| compound | symmetry | method | remark | result |
|---|---|---|---|---|
| Fm-3m LiBr (100)/Fm-3m Cu (111), coincidence cell 2 | - | ML-r2SCAN+rVV10 | this method failed a lab check | ideal work of separation 0.63 J m⁻² |
| NiCoSrAs<sub>2</sub> | I-4m2 | ML-DFT (r2SCAN) | - | estimated energy band gap 0.00 eV |
| W(110) on SnO(001) (litharge structure) | - | ML-r2SCAN+rVV10 | this method failed a lab check | ideal work of separation 1.85 J m⁻² |
| a-Ta<sub>0.5</sub>Tm<sub>0.5</sub>O<sub>1.71</sub>N<sub>0.19</sub> on top of GaN | - | ML-r2SCAN with hybrid band edges | a learned potential made the glass; this method failed a lab check; 4f levels left out | conduction-edge offset (Ta<sub>0.5</sub>Tm<sub>0.5</sub>O<sub>1.71</sub>N<sub>0.19</sub> relative to GaN) 1.34 eV |